NbNa₂CsS₄ (space group P-42₁c, No. 114) / ML-r²SCAN+rVV10 / conduction-band effective mass 1.55 m_0
Ba₁₀O₁₃B₃I₃ (space group Cc, No. 9) / ML-DFT (r2SCAN) / conduction-band effective mass 0.84 m_0
AuLi₄I₅ (space group R3m, No. 160) / ML-r²SCAN+rVV10 / conduction-band effective mass 0.36 m_0
Y5SbAs2Se6 (space group P3m1) / ML-r²SCAN+rVV10, without spin-orbit coupling, over all directions / conduction-band effective mass 0.42 m_0